Machine-learning estimates, not calculations

[ML-r2SCAN+rVV10] Y2Ge2O7(001) deposited on SrS(100): interface separation energy = 0.66 J m-2
[ML-r2SCAN+rVV10] PdCu3(110) deposited on Ti2GaN(10-10): interface separation energy = 2.09 J m-2
[ML-r2SCAN+rVV10] Sr(10-11) deposited on Ta2Se3(10-1): interface separation energy = 1.27 J m-2
[ML-r2SCAN+rVV10] La(001)/SnO2-ended cubic perovskite-structured BaSnO3(001) stack (remark: this method failed a lab check: a work of adhesion's change between two substrates): work of interfacial separation per unit area = 2.74 J m-2
[ML-r2SCAN+rVV10] Ag(100) deposited on ZnGeAs2(100) (remark: this method failed a lab check: work of separation): interface separation energy = 1.29 J m-2
[ML-r2SCAN+rVV10] BAs(110) deposited on PbZrO3(100): interface separation energy = 0.71 J m-2
[ML-r2SCAN+rVV10] cubic La(100) deposited on YPt2(100): interface separation energy = 3.03 J m-2
[ML-r2SCAN+rVV10] cubic ZnS(111)A deposited on Si(111): interface separation energy = 1.53 J m-2
[ML-r2SCAN+rVV10] HfTe2(0001) deposited on BeTe(111)B (remark: this method failed a lab check: work of separation): interface separation energy = 0.28 J m-2
[ML-r2SCAN+rVV10] MnIr(110) deposited on SrCaGe(001) (remark: this method failed a lab check: work of separation): interface separation energy = 2.26 J m-2
[ML-r2SCAN+rVV10] Pm-3m NdB6(111) on P63/mmc La(0001): interface separation energy = 2.19 J m-2
[ML-r2SCAN+rVV10] SrMg(100) deposited on Si(110) (remark: this method failed a lab check: work of separation): interface separation energy = 2.32 J m-2
[ML-r2SCAN+rVV10] Li(111) deposited on TiSi2(001) [Cmcm]: interface separation energy = 1.78 J m-2
[ML-r2SCAN+rVV10] R3m NiS(02-21) on Fm-3m Co2FeAl(110): interface separation energy = 2.75 J m-2
[ML-r2SCAN+rVV10] ScSe(100) deposited on Ag3Sn(001): interface separation energy = 1.04 J m-2
[ML-r2SCAN+rVV10] Co(0001)/MnP-structured PtSi(011) stack (remark: this method has passed no lab check, and failed one on pairs that react): work of interfacial separation per unit area = 3.22 J m-2
[ML-r2SCAN+rVV10] TaN(10-10) [P-6m2] deposited on HfC(100): interface separation energy = 1.27 J m-2
[ML-r2SCAN+rVV10] TaN(10-10) [P-62m] deposited on CaAg(111): interface separation energy = 2.89 J m-2
[ML-r2SCAN+rVV10] V3B4(001) deposited on MgB2(0001): interface separation energy = 5.57 J m-2
[ML-r2SCAN+rVV10] ThN(100) deposited on NiGe(001): interface separation energy = 2.17 J m-2
[ML-r2SCAN+rVV10] NiAl(110) deposited on Ag2SeO4(011) (remark: this method failed a lab check: work of separation): interface separation energy = 1.91 J m-2
[ML-r2SCAN+rVV10] P4/mbm Mo3B2(100) on Cmcm CaSO4(010) (remark: this method failed a lab check: work of separation): interface separation energy = 0.86 J m-2
[ML-r2SCAN+rVV10] Th(100) deposited on Cr2AlC(0001): interface separation energy = 3.41 J m-2
[ML-r2SCAN+rVV10] Cmcm ZrSi(010) on Pm-3m TlBr(100) (remark: this method failed a lab check: work of separation): interface separation energy = 0.43 J m-2